Surrogate-model predictions for real and hypothetical materials

| Crystal | Functional | Remark | n-type Schottky barrier [eV] |
|---|---|---|---|
| interface between Y2In and ZnTe(110) | ML-r²SCAN with HSE06 band edges | this method failed a lab check | 0.6 |
| interface between TaIr3 and AlGaN2(000-1) | ML-r²SCAN with HSE06 band edges | this method failed a lab check | 2.1 |
| interface between Ta2Co and F-terminated diamond(001) | ML-r²SCAN with HSE06 band edges | this method failed a lab check | 0.8 |
| interface between TiGa3 and CdTe(110) | ML-r²SCAN with HSE06 band edges | this method failed a lab check | 0.2 |
| LaIr5 on InP(110) | ML-r²SCAN with HSE06 band edges | this method failed a lab check | 0.2 |
| interface between SrGe and ZnO(000-1) | ML-r²SCAN with HSE06 band edges | this method failed a lab check | 0.0 |
| Zr6FeAl2 on CdS(000-1) | ML-r²SCAN with HSE06 band edges | this method failed a lab check | 0.2 |
| Hf3Si2 on 6H-SiC(0001) | ML-r²SCAN with HSE06 band edges | this method failed a lab check | 0.7 |
| interface between ZrRu2 and diamond(110) | ML-r²SCAN with HSE06 band edges | this method failed a lab check | 4.2 |
| interface between WN and InAlAs2(001) | ML-r²SCAN with HSE06 band edges | this method failed a lab check | 0.4 |
| interface between TiIr and Ga2AsSb(110) | ML-r²SCAN with HSE06 band edges | this method failed a lab check | 0.0 |
| interface between Au2Ga and α-Ga2O3(11-20) | ML-r²SCAN with HSE06 band edges | this method failed a lab check | 0.7 |
| interface between NbRh and Si(001), with interfacial P | ML-r²SCAN with HSE06 band edges | this method failed a lab check | 0.5 |
| LaC2 on AlGaAs2(001) | ML-r²SCAN with HSE06 band edges | this method failed a lab check | 0.6 |
| interface between Nb3Os and GaN(000-1) | ML-r²SCAN with HSE06 band edges | this method failed a lab check | 0.9 |
| interface between Co2Si and GaN(0001) | ML-r²SCAN with HSE06 band edges | this method failed a lab check | 1.0 |